Estimates, from a fitted model

Columns: ML-estimated band gap [eV]; ML-estimated Young's modulus [gigapascals]; ML-estimated average volume per atom [Å³/atom]; ML-estimated formation enthalpy [eV per atom]
Li2.88P0.12N: 2.1 89 11.24 -0.49
Sn2SeTe: 0.42 44.1 29.3 -0.36
Cu3CsS2 [C2/m]: 1.6 45.4 20.5 -0.62
La1.5Ti0.5O2.28N0.66: 2.2 174 14.69 -3.20
MnMg0.08Zn0.92Ge2N4: 2.7 201 11.94 -0.41
SnK4Se4: 2.3 18.8 34.0 -1.20
K4CuSc2Cl12: 2.9 27.6 26.1 -2.18
KMnSb0.3As0.7: 0.9 44.6 26.1 -0.54
Sn0.96Pd0.04BrCl [Pnma]: 3.1 22.7 28.8 -0.97
K0.8Cs1.2Te: 3.1 13.6 48.8 -1.24
CeCsSiS4 [P21/m]: 3.0 38.4 27.4 -1.77
Mn3AsS4F: 2.4 60 19.43 -1.01
CoTa1.98Sb0.02O5.85N0.1: 3.1 226 11.40 -2.66
Li3VSe4: 1.8 14.8 25.7 -1.03
KLaSe4: 1.8 43.2 29.3 -1.40
PrCaHO2: 3.7 135 14.29 -2.70